## B₀.₅₁Ta₀.₄₉O₁.₉₉ glass
ML-r2SCAN+rVV10 results
remark: a learned potential made the glass
formation energy: -2.77 eV/atom

## C₅₅Hf₂₆N₁₉ glass (ρ = 2.716 g/cm³)
ML-r2SCAN+rVV10 results
remark: a learned potential made the glass
formation energy: -0.44 eV/atom

## amorphous Cu51Sc49 oxide
ML-r2SCAN+rVV10 results
remark: a learned potential made the glass
formation energy: -2.65 eV/atom

## amorphous Ba35Ga6Se59
ML-r2SCAN+rVV10 results
remark: a learned potential made the glass
formation energy: -1.45 eV/atom